Surrogate-model predictions

* Pm-3m YMg(110) on Fm-3m LaS(100): surrogate r2SCAN+rVV10 work of separation per unit area 1.12 J m-2
* I4/mmm NbGa3(101) on P63mc PbI2(0001) [4H polytype]: surrogate r2SCAN+rVV10 (remark: this method failed a lab check: work of separation) work of separation per unit area 0.5 J m-2
* Gd₂O₃(110) [Ia-3]/Sr₂SnS₄(100) [Ama2] stack: surrogate r2SCAN+rVV10 work of separation per unit area 0.98 J m-2
* P63/mmc Be(0001) on Pmc21 InGaN2(100) [wurtzite (11-20)]: surrogate r2SCAN+rVV10 (remark: this method failed a lab check: work of separation) work of separation per unit area 2.17 J m-2
* CrO₂(101) [P4₂/mnm]/TiH₂(101) [I4/mmm] stack: surrogate r2SCAN+rVV10 work of separation per unit area 2.74 J m-2
* Im-3m Mo(110) on P-3m1 Nd2O3(0001): surrogate r2SCAN+rVV10 (remark: this method failed a lab check: work of separation) work of separation per unit area 1.68 J m-2
* YbSi₂(10-11) [P6/mmm]/Hf(0001) [P6₃/mmc] stack: surrogate r2SCAN+rVV10 work of separation per unit area 3.23 J m-2
* La(111) coating on InTaO₄(−111): surrogate r2SCAN+rVV10 (remark: this method failed a lab check: a work of adhesion's change between two substrates) interface separation energy 2.91 J m-2
* TaGe₂(10-10) [P6₂22]/Pt(111) [Fm-3m] stack: surrogate r2SCAN+rVV10 work of separation per unit area 4.06 J m-2
* I4/mmm VNi3(001) on Pm-3m ScPt3(100): surrogate r2SCAN+rVV10 work of separation per unit area 5.02 J m-2
* P63/mcm Ti5Si3(10-10) on I4/mmm TiGa3(001): surrogate r2SCAN+rVV10 work of separation per unit area 3.62 J m-2
* PtS(100) [P4₂/mmc]/InSe(0001) [R3m] stack: surrogate r2SCAN+rVV10 work of separation per unit area 0.65 J m-2
* Nb₃Au(100) [Pm-3n]/Ni₂Si(100) [Pnma] stack: surrogate r2SCAN+rVV10 work of separation per unit area 4.59 J m-2
* TaN(11-20) [P-6m2]/NdSe(100) [Fm-3m] stack: surrogate r2SCAN+rVV10 work of separation per unit area 2.25 J m-2
* Ir(110) [Fm-3m]/SrPd₅(0001) [P6/mmm] stack: surrogate r2SCAN+rVV10 work of separation per unit area 4.36 J m-2
* HfTe₃(001) [P2₁/m]/Ta₂C(01-11) [P-3m1] stack: surrogate r2SCAN+rVV10 work of separation per unit area 1.59 J m-2
* Cu(111) coating on α-silicon nitride-type Si₃N₄(0001): surrogate r2SCAN+rVV10 (remark: this method failed its lab check) interface separation energy 1.75 J m-2
* PdGa(100) [P2₁3]/Pt₂B(0001) [P6₃/mmc] stack: surrogate r2SCAN+rVV10 work of separation per unit area 3.19 J m-2
* Li₃As(10-10) [P6₃/mmc]/Sn₂S₃(001) [Pnma] stack: surrogate r2SCAN+rVV10 work of separation per unit area 0.62 J m-2
* Fm-3m BaTe(100) on Ibam Ba2ZnSb2(010): surrogate r2SCAN+rVV10 work of separation per unit area 0.75 J m-2
* VB₂(10-12) [P6/mmm]/CaZn₂As₂(0001) [P-3m1] stack: surrogate r2SCAN+rVV10 (remark: this method failed a lab check: work of separation) work of separation per unit area 2.08 J m-2
* NiSb(10-11) [P6₃/mmc]/PbTiO₃(100) [P4mm] stack: surrogate r2SCAN+rVV10 (remark: this method failed a lab check: work of separation) work of separation per unit area 1.48 J m-2
* YbIn(111) [Pm-3m]/ZrCl₂(0001) [R3m] stack: surrogate r2SCAN+rVV10 (remark: this method failed a lab check: work of separation) work of separation per unit area 0.42 J m-2
* TaRu(101) [P4/mmm]/NdHg(110) [Pm-3m] stack: surrogate r2SCAN+rVV10 work of separation per unit area 2.88 J m-2